Learned estimates of DFT results for real and hypothetical materials (not calculations)

We ran ML-r2SCAN+rVV10 on Bi3Se4Br [C2/m, No. 12] and found that its hole mass is 0.8 m_e.